Surrogate-model predictions

YSi2(11-20) (P6/mmm)/Hf5Ge3(0001) (P6_3/mcm) stack | surrogate r2SCAN+rVV10 | interface separation energy: 2.9 J m⁻²
SrTiO3(110) (Pm-3m)/PdSe2(001) (Pbca) stack | surrogate r2SCAN+rVV10 | interface separation energy: 0.48 J m⁻²
Sr(111) on a B-terminated aluminium diboride-structured ScB2(0001) substrate | surrogate r2SCAN+rVV10 (remark: this method has passed no lab check, and failed one on pairs that react) | work of interfacial separation per unit area: 3.15 J m⁻²
PrCd(100) (Pm-3m)/CoSn(10-10) (P6/mmm) stack | surrogate r2SCAN+rVV10 | interface separation energy: 3.06 J m⁻²
P63/mmc Hf(10-10) on I4/mmm ZrH2(101) | surrogate r2SCAN+rVV10 | interface separation energy: 2.76 J m⁻²
Ti8C5(0001) (R-3m)/LaSe(100) (Fm-3m) stack | surrogate r2SCAN+rVV10 | interface separation energy: 2.04 J m⁻²
ThRh3(100) (Pm-3m)/TiSi2(001) (Fddd) stack | surrogate r2SCAN+rVV10 | interface separation energy: 5.34 J m⁻²
GeTe(11-20) (R3m)/Ca2Nb2O7(110) (Fd-3m) stack | surrogate r2SCAN+rVV10 | interface separation energy: 0.42 J m⁻²
Pm-3m YbIn(110) on P6/mmm SrPd5(10-10) | surrogate r2SCAN+rVV10 | interface separation energy: 3.69 J m⁻²
Ti5Se4(100) (I4/m)/TaAs(001) (I4_1md) stack | surrogate r2SCAN+rVV10 | interface separation energy: 1.92 J m⁻²
Im-3m Cs(110) on R-3m Sr2NI(11-20) | surrogate r2SCAN+rVV10 (remark: this method failed a lab check: work of separation) | interface separation energy: 0.32 J m⁻²
Ni3S2(01-12) (R32)/Ta(110) (Im-3m) stack | surrogate r2SCAN+rVV10 | interface separation energy: 4.05 J m⁻²
SmRh(111) (Pm-3m)/Mo2N(001) (I4_1/amd) stack | surrogate r2SCAN+rVV10 | interface separation energy: 3.23 J m⁻²
Cu2ZnSnS4(001) (I-4)/MgSc2S4(100) (Fd-3m) stack | surrogate r2SCAN+rVV10 | interface separation energy: 1.27 J m⁻²
Zn(0001) on a SiO2(110) (rutile type) substrate | surrogate r2SCAN+rVV10 (remark: this method failed a lab check: a work of adhesion's change between two substrates) | work of interfacial separation per unit area: 0.54 J m⁻²
Sr(111) on a TiSi2(010) (C54 type) substrate | surrogate r2SCAN+rVV10 (remark: this method has passed no lab check, and failed one on pairs that react) | work of interfacial separation per unit area: 1.84 J m⁻²